Machine-learning estimates, not calculations

monoclinic HfO2 [P21/c], C on O's site next to interstitial Na | surrogate DFT-HSE06 (remark: shallow levels aren't counted) | Ec − ε(5+/7+): 3.88 eV
hexagonal La2O3 [P-3m1], In on La's site next to Si on La's site | ML-estimated DFT-HSE06 | association energy (In(La)^{×} + Si(La)′ → (In(La)-Si(La))′, energy cost of separating the pair): 0.52 eV